Surrogate-model predictions

When C replacing an O atom paired with Re on the Hf site in monoclinic HfO2 (P21/c) is calculated with surrogate HSE06 (remark: shallow levels aren't counted), the ε(+1/0) referenced to the valence band edge is 2.97 eV.
We ran estimated HSE06 on a nearest-neighbor pair of a K interstitial and B on the C site in 4H-SiC and found that its neutral complex dissociation energy is 3.38 eV.